Source of all values: a machine-learned model estimating the named method's output, not calculations or measurements. Some random noise has been added.

For reference, the ML-r2SCAN meta-GGA relaxed work of separation for the Cr(110)/antifluorite-type Na2O(111) boundary decorated with an amount of O equivalent to 0.38 ML (remark: not checked against measurements) is 0.4 J m-2.
Question: For a S–As defect pair (S_i–As_Si) in zincblende Si0.5Ge0.5 (an ordered alloy), what is the binding energy (positive if they attract) (between neutral defects) in ML-HSE06 hybrid DFT? Answer: 1.0 eV.
Here the binding energy (positive if they attract) (between neutral defects) for Y on Ge's site next to interstitial vanadium in zinc-blende SiGe (F-43m, an ordered alloy) is given by ML-HSE06 hybrid DFT as 2.2 eV.
We report the ML-HSE06 hybrid DFT binding energy (positive if they attract) (between neutral defects) for a complex of a substitutional nickel atom and a substitutional vanadium atom in diamond cubic silicon (Fd-3m) as about 2.0 eV.
In this work, the relaxed work of adhesion for the K(110)/TaN(110) (rock salt type) interface with O impurities at 9.0e14 cm⁻² (remark: this method has passed no lab check, and failed one on pairs that react) at the ML-r²SCAN+rVV10 level is about 1.9 J m-2.
ML-HSE06 hybrid DFT puts the complex binding energy (neutral defects, energy released on pairing) for Be on Zn's site next to vanadium on Zn's site in wurtzite ZnO (P63mc) at about 1.1 eV.
For the binding energy E_b for neutral pair from neutral constituents (energy released on pairing) for interstitial Ag paired with interstitial Mo in Si, the ML-HSE06 hybrid DFT value is 0.6 eV.
Checked the ML-r2SCAN meta-GGA relaxed separation work (lower of the values for leaving the impurity on the film or on the substrate) for Ga2O3(100) (β-gallia type) covered first with 1.3e15 O atoms per square centimetre and then with Ir(001) (remark: not checked against measurements) and got 0.1 J m-2.
The ML-r2SCAN meta-GGA result for the bulk-to-interface segregation energy of a single Pd interstitial placed at the ZrSi-on-Si(110) interface (remark: an idealized interface) is -1.61 eV.
